# Learned estimates of DFT results for real and hypothetical materials (not simulated directly)

ML-r2SCAN run on ZnWSiN₄ (Pna2₁) finished: static dielectric constant ε0 = 10.6